Crystal, Space group, Theory, Mean electron effective mass [m_e]
KAgPdS₅, "P2₁/m, monoclinic", ML-r2SCAN, 1.1
C₅H₉ClN₆O₂, "P2₁, monoclinic", ML-r2SCAN+rVV10, 8
Lu2ZnO4, C2/m, ML-r2SCAN, 0.5
Tl₈SeSBr₂Cl₂, "I4/mmm, tetragonal", ML-r2SCAN+rVV10, 0.3